Estimated by a model fitted to DFT

ML-r2SCAN+rVV10 gives Pm-3m TiRu(111) on R-3c PrAlO3(01-12) (remark: this method failed a lab check: work of separation) a work of separation per unit area of 2.15 J m⁻².
ML-r2SCAN+rVV10 predicts that a TaNi$_2$ (001) [I4/mmm]/V$_2$AlC (10$\bar{1}$0) [P6$_3$/mmc] junction has a work of separation per unit area of 2.75 J m⁻².